Machine-learning estimates, not calculations

rhombohedral InF3 (01-12) covered by tetragonal Hf5Te4 (110) was studied in ML-estimated r2SCAN+rVV10 (remark: this method failed a lab check: work of separation), where its work of separation equals 1.1 J m-2.
Within ML-estimated r2SCAN+rVV10, orthorhombic ZnCl2 (010) covered by cubic TiPtGe (110) is found to have a work of separation of 1.4 J m-2.
Within ML-estimated r2SCAN+rVV10, Cu (001) in contact with O-ended PdCoO2 (0001) (delafossite type) (remark: this method has passed no lab check, and failed one on pairs that react) is found to have a work of separation of 3.4 J m-2.
trirutile MgSb2O6 (100) covered by tetragonal Sr2Nb5O9 (001) was studied in ML-estimated r2SCAN+rVV10 (remark: this method failed a lab check: work of separation), where its work of separation equals 2 J m-2.